Surrogate-model predictions

We ran ML-predicted r2SCAN+rVV10 on MnGa(001) on MgCu$_{2}$(111) and found that its separation work is 3.04 J m-2.
We ran ML-predicted r2SCAN+rVV10 on dimolybdenum boride (001) on TaRu(110) and found that its separation work is 5.44 J m-2.
We ran ML-predicted r2SCAN+rVV10 on Li$_{2}$AgSb(110) on copper germanium selenide (010) and found that its separation work is 0.99 J m-2.
When Nb$_{5}$N$_{6}$(10$\bar{1}$2) on RbSmSe$_{2}$(10$\bar{1}$1) is calculated with ML-predicted r2SCAN+rVV10 (remark: this method failed a lab check: work of separation), the separation work is 0.91 J m-2.